Within ML-r²SCAN+rVV10, amorphous Ba54Si38Nb8 oxide (remark: a learned potential made the glass) is found to have a formation energy per atom of -3.19 eV atom⁻¹.
Within ML-r²SCAN+rVV10, glassy Te-Bi-La-O (cation ratio Te:Bi:La = 42:31:27) (remark: a learned potential made the glass) is found to have a formation energy per atom of -1.89 eV atom⁻¹.
Within ML-r²SCAN+rVV10, glassy Hf-Sr-Zr-O (cation ratio Hf:Sr:Zr = 45:31:24) (remark: a learned potential made the glass) is found to have a formation energy per atom of -3.62 eV atom⁻¹.
glassy IGTO (Ga:In:Sn = 47:32:21) was studied in ML-r²SCAN+rVV10 (remark: a learned potential made the glass), where its formation energy per atom equals -1.87 eV atom⁻¹.
glassy antimony-tellurium-selenium-sulfur (29 at.% Sb, 31 at.% Te, 14 at.% Se and 26 at.% S) was studied in ML-r²SCAN+rVV10 (remark: a learned potential made the glass), where its formation energy per atom equals -0.07 eV atom⁻¹.
Within ML-DFT (r2SCAN), melt-quenched amorphous iron-zirconium-boron (57 at.% Fe, 9 at.% Zr and 34 at.% B) (remark: a learned potential made the glass) is found to have a formation energy per atom of -0.09 eV atom⁻¹.
glassy La/Zr-doped TiO$_{2}$ (11 cation % La and 2 cation % Zr) was studied in ML-r²SCAN+rVV10 (remark: a learned potential made the glass), where its formation energy per atom equals -3.39 eV atom⁻¹.
Within ML-r²SCAN+rVV10, glassy zirconium-silicon-hydrogen (29 at.% Zr, 60 at.% Si and 11 at.% H, density 2.596 g/cm³) (remark: a learned potential made the glass) is found to have a formation energy per atom of -0.15 eV atom⁻¹.
Within ML-r²SCAN+rVV10, glassy Hf$_{24.6}$Y$_{9.4}$Al$_{7}$O$_{29.5}$N$_{29.5}$ (remark: a learned potential made the glass) is found to have a formation energy per atom of -2.64 eV atom⁻¹.
Within ML-r²SCAN+rVV10, glassy Ge-Y-O (cation ratio Ge:Y = 73:27) (remark: a learned potential made the glass) is found to have a formation energy per atom of -2.27 eV atom⁻¹.
glassy (B$_{0.53}$La$_{0.47}$)$_{2}$O$_{3}$ was studied in ML-r²SCAN+rVV10 (remark: a learned potential made the glass), where its formation energy per atom equals -3.24 eV atom⁻¹.
amorphous H56P35O5Si4 at 1.916 g/cm³ was studied in ML-r²SCAN+rVV10 (remark: a learned potential made the glass), where its formation energy per atom equals -0.14 eV atom⁻¹.
amorphous Nb81H19 at 1.476 g/cm³ was studied in ML-r²SCAN+rVV10 (remark: a learned potential made the glass), where its formation energy per atom equals 0.09 eV atom⁻¹.
Within ML-r²SCAN+rVV10, glassy germanium-selenium-sulfur (3 at.% Ge, 66 at.% Se and 31 at.% S) (remark: a learned potential made the glass) is found to have a formation energy per atom of 0.08 eV atom⁻¹.
Within ML-r²SCAN+rVV10, glassy Ca-Si-B-Al-O (cation ratio Ca:Si:B:Al = 32:30:20:18) (remark: a learned potential made the glass) is found to have a formation energy per atom of -3.09 eV atom⁻¹.
Within ML-r²SCAN+rVV10, glassy tantalum-titanium-nitrogen (39 at.% Ta, 21 at.% Ti and 40 at.% N, density 2.477 g/cm³) (remark: a learned potential made the glass) is found to have a formation energy per atom of -1.03 eV atom⁻¹.